Estimated by a model fitted to DFT

Within ML-predicted hybrid DFT (HSE06), a defect pair of Hf-site Cu and interstitial N (Cu_Hf–N_i) in ferroelectric orthorhombic HfO2 (remark: shallow levels aren't counted) is found to have a charge-state transition level (-4/-3) referenced to the VBM of 3.51 eV. A defect pair of Si-site B and Si-site Be (B_Si–Be_Si) in 3C-SiC (No. 216) was studied in estimated hybrid DFT (HSE06), where its Eb (positive means attraction) for (B_Si–Be_Si)^0 formed from B_Si^0 + Be_Si^0 equals 0.63 eV. Within ML-hybrid DFT (HSE06), a defect pair of Al-site Y and Al-site Zn (Y_Al–Zn_Al) in wurtzite AlN (No. 186) is found to have an Eb (positive means attraction) for neutral defects of 0.16 eV. A defect pair of an As substitutional and a Sb substitutional (As_C–Sb_C) in cubic diamond (C) was studied in ML-estimated hybrid DFT (HSE06), where its Eb (positive means attraction) for EF at the VBM equals -3.7 eV.